Surrogate-model predictions

Compound, Symmetry, Case, Method, Remark, Result
monoclinic HfO2, P21/c, tantalum–selenium complex (Ta_{Hf}–Se_{O}), ML-HSE, shallow levels aren't counted, transition level above valence band (0/-1) 4.88 eV
ZnTe, -, vacancy–sulfur complex (V_{Zn}–S_{Te}), ML-estimated HSE, shallow levels aren't counted, transition level above valence band (0/-1) 0.29 eV
AlAs, -, molybdenum–fluorine complex (Mo_{Al}–F_{As}), ML-predicted HSE, shallow levels aren't counted, transition level below conduction band (-1/-2) 0.01 eV
CaF2, Fm-3m, vacancy of Ca next to interstitial N, ML-HSE, shallow levels aren't counted, transition level below conduction band (-1/-2) 4.17 eV